Values estimated by a neural network for materials that may not exist.

At the ML-r²SCAN level, Co2Mn2Ta2GeSi [P-4m2] shows a theoretical density of 11.3 g/cm3.
According to ML-r²SCAN, Co2MgY [P4/mmm] has a spin polarisation P(EF) of -15 %.